Throughout this document, values are a machine-learned model's estimates of what the named functional would produce, not calculations or measurements. Some random noise has been added.

The ML-estimated r2SCAN+rVV10 relaxed work of separation (impurity left on the energetically preferred surface) for B-terminated HfB2(0001) coated with Al3Sc(111), with 11.8 atoms/nm² of nitrogen at the boundary (remark: this method has passed no lab check, and failed one on pairs that react) is 1.4 J m-2.
For Au(001)/IrO2(110) with nitrogen at 6.3 atoms per nm² between film and substrate (remark: not checked against measurements), the separation energy per unit area (after relaxation, impurity kept on the side that minimizes the energy) expected from ML-estimated DFT-r2SCAN is 0.9 J m-2.
For the association energy for neutral defects (isolated defects minus complex) of Zn in an interstitial position next to F in an interstitial position (Zn_i–F_i) in CdTe, ML-estimated DFT-HSE06 yields about 2.3 eV.
Turning to the F(i)-Au(Ge) complex in zinc blende Si0.5Ge0.5 (long-range-ordered alloy), the ML-estimated DFT-HSE06 binding energy (positive if they attract) (between neutral defects) amounts to about 0.9 eV.
ML-estimated DFT-r2SCAN puts the segregation energy (dopant energy at the best interface site minus that inside the semiconductor) for an extra sulfur atom between lattice sites located at the SiGe(110)/HfSi (FeB type) boundary (remark: an idealized interface) at about -3.2 eV.
The ML-estimated DFT-HSE06 number for the sequential binding energy (energy with which the preformed neutral cluster holds one further neutral interstitial) of the sodium interstitial held at a vacant site bordered by four Al in substitutional positions in diamond cubic Si is 1.3 eV.
Next is an interstitial zinc atom placed at the Au (fcc)-on-Si(001) interface (remark: an idealized interface), where ML-estimated DFT-r2SCAN puts the segregation energy (final minus initial energy as the dopant leaves the semiconductor interior for the best interface site) at about -2.7 eV.
Density functional theory with ML-estimated DFT-HSE06 puts the E$_{b}$ (neutral defects, isolated defects minus complex) for a cadmium vacancy defect complexed with substitutional calcium on the cadmium site in cadmium telluride CdTe at about 0.63 eV.
The ML-estimated DFT-HSE06 result for the pair binding energy for neutral defects (positive means attraction) of the Mn–vacancy complex (Mn_Ge–V_Ge) in diamond-cubic Ge is 1.19 eV.
The table lists the ML-estimated DFT-r2SCAN energy of segregation (dopant at the optimal interface site minus dopant in the semiconductor) for an interface between NiGe and Ge(111) containing tin at a site normally held by Ge (remark: an idealized interface) as -0.6 eV.
For the E_bind for neutral pair from neutral constituents (energy cost of separating the pair) for the (F(i) + C(i)) complex in cubic diamond (carbon), the ML-estimated DFT-HSE06 value is 3.10 eV.
If ML-estimated DFT-HSE06 is used for the Nb_i–P_C complex in 4H-SiC, the resulting E_bind for neutral pair from neutral constituents (> 0 is attractive) is about 1.1 eV.
When As on O's site next to P on Ti's site in rutile TiO2 (P42/mnm) is treated with ML-estimated DFT-HSE06, the binding energy E_b (positive means attraction) for neutral pair from neutral constituents is about 2.58 eV.
The binding energy (positive if they attract) (between neutral defects) that ML-estimated DFT-HSE06 assigns to the zinc-niobium pair (Zn_i–Nb_i) in 2H-aluminum nitride is 1.4 eV.
ML-estimated DFT-HSE06 | a pair made of a C interstitial defect and a Ru interstitial defect in cuprite (dicopper oxide) | binding energy (positive if they attract) (between neutral defects) | about 3.3 eV
